Estimates, from a fitted model

Columns: ML-estimated band gap [eV]; ML-estimated room-temperature thermal conductivity [W/(m K)]; ML-estimated energy of formation [eV/atom]
Sb2.99B0.01Br2F16 is 3.5 1.30 -1.99
copper silicide CuSi2 is 1.0 30.1 0.00
NaSrF3 (Pm-3m) is 10.4 2.79 -3.69
GeSe0.98S0.02 is 1.2 1.70 -0.28
Ge0.98Sn0.02S (Pnma) is 1.6 1.76 -0.36
Ba1.2Sr0.8CdTeO6 is 3.6 1.81 -2.26
rubidium tantalum silver selenide Rb2TaAgSe4 is 2.3 0.65 -1.01
sodium silver bromide Na0.04Ag0.96Br is 2.6 0.57 -0.55